Machine-learning estimates, not calculations

ML-predicted r2SCAN+rVV10 gives HfMo2(111) on top of HoAuSn(110) (remark: this method failed a lab check: work of separation) an ideal work of separation of 3.37 J/m2.
ML-predicted r2SCAN+rVV10 predicts that AlGaN2(010) [wurtzite (10-10)] on top of B6As(01-12) has an ideal work of separation of 2.98 J/m2.
ML-predicted r2SCAN+rVV10 predicts that Pb(100) on top of cubic La(100) has an ideal work of separation of 1.83 J/m2.
ML-predicted r2SCAN+rVV10 predicts that Ir3Si4(100) on top of LaOS(110) (remark: this method failed a lab check: work of separation) has an ideal work of separation of 2.21 J/m2.